Estimates for ideal, clean interfaces

Within ML-r2SCAN+rVV10, Fm-3m LaH2(110) on P-3m1 ZrTe2(0001) is found to have a work of separation of 1.1 J/m².

Within ML-r2SCAN+rVV10, the cubic YB12 (110)/cubic PbTe (110) interface (remark: this method failed a lab check: work of separation) is found to have a work of separation of 1.2 J/m².

the orthorhombic MoGe2 (100)/tetragonal Sn (101) interface was studied in ML-r2SCAN+rVV10, where its work of separation equals 1.99 J/m².

the tetragonal BaTiO3 (210)/tetragonal AlInAs2 (100) [zincblende (110)] interface was studied in ML-r2SCAN+rVV10, where its work of separation equals 1.05 J/m².

Within ML-r2SCAN+rVV10, the L12 ThRh3 (100)/cubic ScN (100) interface (remark: this method failed a lab check: work of separation) is found to have a work of separation of 2.63 J/m².

the orthorhombic Si2N2O (110)/cubic C (111) interface was studied in ML-r2SCAN+rVV10, where its work of separation equals 2.63 J/m².

Within ML-r2SCAN+rVV10, the Cu (001)–ReB2 (10−10) interface (remark: this method has passed no lab check, and failed one on pairs that react) is found to have a work of separation of 3.96 J/m².

Within ML-r2SCAN+rVV10, the face-centered cubic Au (100)/cubic LaSn3 (100) interface is found to have a work of separation of 2.29 J/m².

Within ML-r2SCAN+rVV10, the hexagonal Ti (0001)/orthorhombic LaRhO3 (001) interface (remark: this method failed a lab check: work of separation) is found to have a work of separation of 6.2 J/m².

the orthorhombic NiGe (001)/rhombohedral CaSnF6 (01-12) interface was studied in ML-r2SCAN+rVV10 (remark: this method failed a lab check: work of separation), where its work of separation equals 0.43 J/m².

the tetragonal Hf5Te4 (110)/tetragonal In2S3 (001) interface was studied in ML-r2SCAN+rVV10 (remark: this method failed a lab check: work of separation), where its work of separation equals 0.95 J/m².

Within ML-r2SCAN+rVV10, Rh(111) on RuSi(110) (caesium chloride structure) (remark: this method has passed no lab check, and failed one on pairs that react) is found to have a work of separation of 4.61 J/m².

the hexagonal PtSn (10-10)/rhombohedral NaHoS2 (10-14) interface was studied in ML-r2SCAN+rVV10 (remark: this method failed a lab check: work of separation), where its work of separation equals 0.79 J/m².

the tetragonal CuAu (110)/tetragonal Nb21S8 (100) interface was studied in ML-r2SCAN+rVV10, where its work of separation equals 2.8 J/m².

the delafossite PtCoO2 (0001)/β-Co (110) interface was studied in ML-r2SCAN+rVV10, where its work of separation equals 5.51 J/m².

Fm-3m Cu(110) on P212121 BaSiO3(001) was studied in ML-r2SCAN+rVV10 (remark: this method failed a lab check: work of separation), where its work of separation equals 0.79 J/m².